Values estimated by a neural network for materials that may not exist:

monoclinic Ti9Nb6C2N3O16 in C2/m by ML-r²SCAN => plasma energy 2.31 eV
Hf2Zr4Ga2SnS10 in P-6m2 by ML-r²SCAN => plasma energy 2.39 eV
monoclinic Sr3Al2Ge2 in C2/m by ML-r²SCAN => plasma energy 2.63 eV
monoclinic ScHf4Al in C2/m by ML-r²SCAN => plasma energy 2.90 eV
trigonal Cu6Ag2Bi4F19 in P-3m1 by ML-r²SCAN => plasma energy 0.71 eV
monoclinic Rh2NiGa in Cc by ML-r²SCAN => plasma energy 3.25 eV
hexagonal FrHgAs in P6_3/mmc by ML-r2SCAN+rVV10 => plasma energy 0.61 eV
trigonal Ta11InCu2B2 in P3 by ML-r²SCAN => plasma energy 2.49 eV
orthorhombic La5ScAl9Sn6 in Pmmn by ML-r²SCAN => plasma energy 3.04 eV
tetragonal ScPd8 in I4/mmm by ML-r²SCAN => plasma energy 5.06 eV
trigonal KBa2Nb3O9 in P-3m1 by ML-r2SCAN, from the Fermi surface => average plasma frequency ω_p 3.89 eV
Y6Ni7Ga16 in Fm-3m by ML-r²SCAN => plasma energy 2.60 eV
tetragonal Sr6In5Al in P-4m2 by ML-r²SCAN => plasma energy 4.51 eV
RhAuSn3 in R3m by ML-r²SCAN => plasma energy 6.04 eV
rhombohedral YCo4In4Ge2 in R3m by ML-r²SCAN => plasma energy 2.28 eV
monoclinic FeRh6B3 in Cm by ML-r²SCAN => plasma energy 2.80 eV
monoclinic Cu5Si in C2/m by ML-r²SCAN => plasma energy 7.56 eV
MnPd6Pt5 in Cmmm by ML-r²SCAN => plasma energy 4.96 eV
monoclinic Ba6Sb2NSe in P2_1/c by ML-r2SCAN+rVV10 => plasma energy 1.10 eV
tetragonal Sc4Cu3Al in P4/mmm by ML-r²SCAN => plasma energy 4.15 eV
tetragonal La2PaO6 in I4/mmm by ML-r2SCAN+U => plasma energy 1.70 eV
hexagonal Hf9Zr6Sb7 in P6_3/mcm by ML-r²SCAN => plasma energy 2.43 eV
tetragonal Hf8Pd3In in P4/mmm by ML-r²SCAN => plasma energy 3.70 eV
SrNiTiS3 in Fm-3 by ML-r²SCAN => plasma energy 0.63 eV
orthorhombic ordered Hf1.5ZrTi1.5CuRh in Fmm2 by ML-r²SCAN => plasma energy 2.59 eV
NbFe2Co2Mo in Fm-3m by ML-r²SCAN => plasma energy 3.40 eV
tetragonal Lu4Si8MoIr4Pt3 in P4/mmm by ML-r²SCAN => plasma energy 3.25 eV
rhombohedral K4UPu3S8 in R-3m by ML-r2SCAN+rVV10 => plasma energy 0.27 eV
hexagonal YNi2Zn in P6_3/mmc by ML-r²SCAN => plasma energy 4.50 eV
tetragonal Mn3Pt12Ga in P4/mmm by ML-r²SCAN => plasma energy 4.68 eV
Cs3CrS4 in R3m by ML-r²SCAN => plasma energy 0.46 eV
cubic Ti4Ta3N8 in P4_332 by ML-r²SCAN => plasma energy 4.12 eV